Q: What does ML-r²SCAN+SOC give for Rb2YGaBr6 (space group P21)?
A: The valence-band spin-splitting energy is 1.42 meV.

Task: estimate the ML-r²SCAN+SOC result for Pb4SeBr6 (space group P-1).
Answer: valence-band spin-splitting energy 0.00 meV